Estimates only: a machine-learned model predicted what each named method would give, and no value below is a calculation or measurement. Some random noise has been added.

ML-estimated HSE06 hybrid DFT predicts the pair binding energy (positive means attraction) for neutral defects for the (Mn<sub>Si</sub>–Co<sub>i</sub>) defect complex in zinc-blende Si<sub>0.5</sub>Ge<sub>0.5</sub> (No. 216, atomically ordered alloy) to be 1.8 eV.
In this work, the binding energy E_b (neutral defects, isolated defects minus complex) for Br on C's site next to Sc on Si's site in 4H-SiC (P63mc) at the ML-estimated HSE06 hybrid DFT level is about 3.23 eV.
For interstitial Cr next to interstitial F in diamond-cubic Ge (Fd-3m), we find the ML-estimated HSE06 hybrid DFT pairing energy for neutral pair from neutral constituents (energy cost of separating the pair) to be 0.90 eV.
ML-estimated r2SCAN meta-GGA puts the interfacial work of separation (both surfaces relaxed, impurity retained by the one that binds it more strongly) for the In(101)/BaF₂(111) junction incorporating 7.6 atoms of sulfur per square nanometre (remark: not checked against measurements) at 0.37 J/m².
With the ML-estimated r2SCAN meta-GGA functional, the interface segregation energy (referenced to the dopant inside the semiconductor, negative if the best interface site attracts it) for the H_i defect at the buried interface of Pb-covered Si(100) (remark: an idealized interface) works out to -0.52 eV.
Applied to Ni₂B(112) covered first with zirconium at 0.20 monolayer coverage and then with Au(001) (remark: not checked against measurements), ML-estimated r2SCAN meta-GGA gives the separation energy per unit area (after relaxation, impurity kept on the side that minimizes the energy) as about 2.52 J/m².
The table lists the ML-estimated r2SCAN+rVV10 relaxed work of separation for Ti(0001) on CaF₂(111) with 5.6 atoms of fluorine per square nanometre trapped beneath the film (remark: this method failed a lab check: a work of adhesion's change between two substrates) as 0.8 J/m².
The entry for tellurium substituting for Ge at the junction of Mo₃Ge and Ge(111) (remark: an idealized interface) records the ML-estimated r2SCAN meta-GGA best-site segregation energy as -2.65 eV.
With the ML-estimated r2SCAN meta-GGA functional, the segregation energy (dopant energy at the best interface site minus that inside the semiconductor) for an interface between La (fcc) and Ge(110) containing one carbon atom in place of a host Ge atom (remark: an idealized interface) works out to -0.8 eV.
The short answer is that the ML-estimated r2SCAN meta-GGA best-site segregation energy (interface minus semiconductor interior) for the Sb_Si substitutional defect at the interface of Si(100) with an overlayer of CuAl (remark: an idealized interface) is about -1.03 eV.
Note on a film of Pb(001) on Ti₂N(111) with 0.62 ML of carbon at the interface (remark: not checked against measurements): relaxed adhesion energy (work per area to split the interface, minimized over which surface keeps the impurity) with ML-estimated r2SCAN meta-GGA is 1.02 J/m².
The pairing energy (neutral pair from neutral constituents, energy cost of separating the pair) obtained with ML-estimated HSE06 hybrid DFT for the O–Hf complex (O<sub>i</sub>–Hf<sub>Sn</sub>) in cassiterite (SnO<sub>2</sub>) is 0.59 eV.
ML-estimated r2SCAN meta-GGA best-site segregation energy for substitutional sulfur where a-Lu₀.₈Nb₀.₂O₁.₇ meets Ge(100) (remark: an idealized interface; a learned potential made the glass): about -0.96 eV.
Evaluating the segregation energy (energy change on moving the dopant from inside the semiconductor to its most stable interface site) for the a-HfTiO₄/Si(100) interface with the Ru_i defect (remark: an idealized interface; a learned potential made the glass) with ML-estimated r2SCAN meta-GGA gives 0.4 eV.
For an interstitial nitrogen atom at the Si(110) face beneath a layer of ZrH (remark: an idealized interface), ML-estimated r2SCAN meta-GGA gives the bulk-to-interface segregation energy as about -3.3 eV.
